Estimated by a model fitted to DFT

ceria (CeO2) in Fm-3m, Al_Ce-Na_Ce pair | ML-estimated HSE06 (remark: shallow levels aren't counted) | ε(-1/-2) − E_V 1.18 eV
alpha-SnO in P4/nmm, F_O-Sc_Sn pair | ML-predicted HSE06 | binding energy (positive if they attract) (F_O(+1) + Sc_Sn(+1) → F_O–Sc_Sn(+2)) -0.05 eV
alpha-Al2O3 in R-3c, single Mo atom replacing Al and As substituting for O on neighbouring sites | surrogate HSE06 | binding energy, neutral complex from neutral partners 2.56 eV
La2O3 in P-3m1, +3 state of the Ta interstitial, hexagonal | ML-predicted r2SCAN | rate-limiting migration barrier 1.81 eV
zinc-blende GaP, Se occupying one P site directly beside one Fe atom in place of a host Ga atom | surrogate HSE06 | binding energy associated with Fe_Ga(0) + Se_P(+1) → Fe_Ga–Se_P(+1) 0.17 eV
wurtzite BeO, Ge_Be-H_i complex | ML-predicted HSE06 (remark: shallow levels aren't counted) | energy of the +1/-1 transition above the valence band top 6.19 eV
beta-Si3N4, In on Si's site next to Mg on Si's site | ML-HSE06 | complex binding energy, In_Si(0) + Mg_Si(0) → In_Si–Mg_Si(0) 0.72 eV
silicon, interstitial Cu next to interstitial Cu | ML-estimated HSE06 (remark: shallow levels aren't counted) | depth of the +2/+1 level below the CBM 0.59 eV
GaAs in F-43m, Zr migration by the interstitial mechanism, zinc-blende, charge 0 | ML-predicted HSE06 | migration barrier 1.77 eV
quartz-type GeO2, P on the Ge site paired with a Sc atom occupying a Ge site | surrogate HSE06 (remark: shallow levels aren't counted) | transition level above valence band (+2/+1) 0.31 eV
4H-SiC in P63mc, Li_C substitution paired with an O atom at an interstitial site | estimated HSE06 (remark: shallow levels aren't counted) | thermodynamic +1/0 level above the valence band 1.26 eV
tetragonal SrTiO3 in I4/mcm, Lu on the Sr sublattice directly beside the Ni_Sr substitutional defect | ML-HSE06 | binding energy of the pair in charge state -1 0 eV
zincite (ZnO), B_Zn-Mg_Zn complex | surrogate HSE06 | neutral binding energy 0.04 eV
bixbyite Y2O3, F interstitial next to one Ca atom in place of a host Y atom | estimated HSE06 (remark: shallow levels aren't counted) | (-1/-2) level measured from the valence band maximum 1.65 eV
crystalline InGaZnO4, with Ga and Zn ordered in rows, nearest-neighbour configuration of Hf substituting for In and substitutional Be on the Zn site | ML-predicted HSE06 | Fermi-level-dependent binding energy at the valence band's top -0.16 eV
2H-WS2 in P63/mmc, Al_W-B_W complex | ML-estimated HSE06 | fixed-charge binding energy for Al_W(-1) + B_W(-1) → Al_W–B_W(-2) 0.15 eV